Crystal & Symmetry & System & Functional & Remark & Result \\
\hline
LuVO4 & I41/amd & Ni on V's site, in the growth that favours it most & ML-r2SCAN with HSE06 band edges & further charges may be stable & formation energy with Fermi level in mid gap 3.38 eV \\
YVO$_{4}$ & Cmcm, orthorhombic & O self-interstitial, at the allowed chemical potentials that minimize its formation energy & ML-r2SCAN with HSE06 band edges & further charges may be stable & formation energy with Fermi level in mid gap 2.40 eV \\
In3AsSe2S & Cm & interstitial As, in the growth that favours it most & ML-r2SCAN with HSE06 band edges & further charges may be stable & formation energy with Fermi level in mid gap 1.56 eV \\
Ba$_{2}$TiS$_{4}$ & P2$_{1}$/m, monoclinic & substitutional Ta on the Ti site, at the allowed chemical potentials that minimize its formation energy & ML-r2SCAN+rVV10 with HSE06 band edges & further charges may be stable & formation energy with Fermi level in mid gap 0.09 eV \\
Bi$_{2}$GeO$_{4}$ & R$\bar{3}$m, rhombohedral & Bi-site vacancy, at the allowed chemical potentials that minimize its formation energy & ML-r2SCAN+rVV10 with HSE06 band edges & further charges may be stable & formation energy with Fermi level in mid gap 1.01 eV \\
Be$_{3}$Te$_{2}$S & Cc, monoclinic & substitutional Li on the Be site, at the allowed chemical potentials that minimize its formation energy & ML-r2SCAN+rVV10 with HSE06 band edges & further charges may be stable & formation energy with Fermi level in mid gap 0.18 eV \\
BiSbO$_{4}$ & P2$_{1}$/c, monoclinic & substitutional Al on the Bi site, at the allowed chemical potentials that minimize its formation energy & ML-r2SCAN with HSE06 band edges & further charges may be stable & formation energy with Fermi level in mid gap 1.95 eV \\
CdSe & F$\bar{4}$3m, cubic & Cu at an interstitial site & an ML model of the study of a defect (r2SCAN, against HSE06's band edges) & further charges may be stable & defect's formation energy in mid-gap, under the growth that favours it 0.53 eV \\
KCdSb & P4/nmm & Sn on Sb's site, in the growth that favours it most & ML-r2SCAN+rVV10 with HSE06 band edges & further charges may be stable & formation energy with Fermi level in mid gap 0.51 eV \\
InBO$_{2}$ & P4$_{1}$, tetragonal & O-site vacancy, at the allowed chemical potentials that minimize its formation energy & ML-r2SCAN with HSE06 band edges & further charges may be stable & formation energy with Fermi level in mid gap 2.15 eV \\
Cd$_{4}$TeSe$_{3}$ & Pmm2, orthorhombic & substitutional Fe on the Cd site, at the allowed chemical potentials that minimize its formation energy & ML-r2SCAN+rVV10 with HSE06 band edges & further charges may be stable & formation energy with Fermi level in mid gap 0.36 eV \\
BeCdTe$_{2}$ & Pmn2$_{1}$, orthorhombic & substitutional F on the Te site, at the allowed chemical potentials that minimize its formation energy & ML-r2SCAN+rVV10 with HSE06 band edges & further charges may be stable & formation energy with Fermi level in mid gap 1.88 eV \\
YCu2ScS4 & P2/m & Y vacancy, in the growth that favours it most & ML-r2SCAN+rVV10 with HSE06 band edges & further charges may be stable & formation energy with Fermi level in mid gap 0.93 eV \\
Ag$_{2}$ZnSnS$_{4}$ & I$\bar{4}$, tetragonal & Ag-on-Zn antisite defect, at the allowed chemical potentials that minimize its formation energy & ML-r2SCAN with HSE06 band edges & further charges may be stable & formation energy with Fermi level in mid gap 0.35 eV \\
Ge$_{4}$Te$_{4}$SeS$_{3}$ & P$\bar{1}$, triclinic & Ge-on-Te antisite defect, at the allowed chemical potentials that minimize its formation energy & ML-r2SCAN+rVV10 with HSE06 band edges & further charges may be stable & formation energy with Fermi level in mid gap 1.32 eV \\
Mg2HgZnS4 & Immm & F on S's site & an ML model of the study of a defect (r2SCAN+rVV10, against HSE06's band edges, with one trapped carrier's self-interaction removed) & further charges may be stable & defect's formation energy in mid-gap, under the growth that favours it 0.97 eV \\
MgGeO3 & Cmcm & V on Ge's site & an ML model of the study of a defect (r2SCAN, against HSE06's band edges) & further charges may be stable & defect's formation energy in mid-gap, under the growth that favours it 0.14 eV \\
K$_{4}$Ru$_{2}$OCl$_{10}$ & I4/mmm, tetragonal & H at an interstitial site, at the allowed chemical potentials that minimize its formation energy & ML-r2SCAN+rVV10 with HSE06 band edges & further charges may be stable & formation energy with Fermi level in mid gap 0.60 eV \\
zinc-blende MgTe & - & substitutional Li on the Mg site, at the allowed chemical potentials that minimize its formation energy & ML-r2SCAN+rVV10 with HSE06 band edges & further charges may be stable & formation energy with Fermi level in mid gap 0.16 eV \\
Mg$_{2}$SnGeP$_{4}$ & I$\bar{4}$, tetragonal & substitutional Co on the Sn site & an ML model of the study of a defect (r2SCAN, against HSE06's band edges) & further charges may be stable & defect's formation energy in mid-gap, under the growth that favours it 2.77 eV \\
ErCuS$_{2}$ & Pnma, orthorhombic & substitutional Fe on the Er site, at the allowed chemical potentials that minimize its formation energy & ML-r2SCAN with HSE06 band edges & further charges may be stable & formation energy with Fermi level in mid gap 0.55 eV \\
Cu2BeSiSe4 & I-42m & Mg on Cu's site, in the growth that favours it most & ML-r2SCAN with HSE06 band edges & further charges may be stable & formation energy with Fermi level in mid gap 1.19 eV \\
IrN$_{2}$ & P2$_{1}$/c, monoclinic & Cu at an interstitial site & an ML model of the study of a defect (r2SCAN, against HSE06's band edges) & further charges may be stable & defect's formation energy in mid-gap, under the growth that favours it 6.71 eV \\
Cs3KRb3NaS4 & P21 & Rb on S's site, in the growth that favours it most & ML-r2SCAN+rVV10 with HSE06 band edges & further charges may be stable & formation energy with Fermi level in mid gap 0.91 eV \\
Sr$_{3}$Ga$_{3}$SbSi$_{2}$O$_{14}$ & P321, trigonal & substitutional W on the Sb site, at the allowed chemical potentials that minimize its formation energy & ML-r2SCAN with HSE06 band edges & further charges may be stable & formation energy with Fermi level in mid gap -0.08 eV \\
SnNb$_{2}$O$_{6}$ & C2/c, monoclinic & substitutional Cl on the O site, at the allowed chemical potentials that minimize its formation energy & ML-r2SCAN with HSE06 band edges & further charges may be stable & formation energy with Fermi level in mid gap 1.38 eV \\
NaLiSnTe$_{2}$ & Pnma, orthorhombic & H at an interstitial site & an ML model of the study of a defect (r2SCAN+rVV10, against HSE06's band edges) & further charges may be stable & defect's formation energy in mid-gap, under the growth that favours it 1.58 eV \\
LaTaO$_{4}$ & P2$_{1}$/c, monoclinic & substitutional Hf on the Ta site & an ML model of the study of a defect (r2SCAN, against HSE06's band edges) & further charges may be stable & defect's formation energy in mid-gap, under the growth that favours it -0.20 eV \\
Y$_{2}$Ge$_{2}$O$_{7}$ & Fd$\bar{3}$m, cubic & substitutional vanadium on the Ge site & an ML model of the study of a defect (r2SCAN, against HSE06's band edges) & further charges may be stable & defect's formation energy in mid-gap, under the growth that favours it 0.27 eV \\
BaAuGaSe$_{3}$ & P4/mcc, tetragonal & Ba-on-Au antisite defect, at the allowed chemical potentials that minimize its formation energy & ML-r2SCAN+rVV10 with HSE06 band edges & further charges may be stable & formation energy with Fermi level in mid gap 2.33 eV \\
ZnCd$_{2}$S$_{3}$ & Imm2, orthorhombic & S-site vacancy, at the allowed chemical potentials that minimize its formation energy & ML-r2SCAN with HSE06 band edges & further charges may be stable & formation energy with Fermi level in mid gap 1.35 eV \\
Sr$_{2}$Ge$_{2}$Se$_{5}$ & P2$_{1}$/c, monoclinic & substitutional N on the Se site, at the allowed chemical potentials that minimize its formation energy & ML-r2SCAN+rVV10 with HSE06 band edges & further charges may be stable & formation energy with Fermi level in mid gap 2.34 eV \\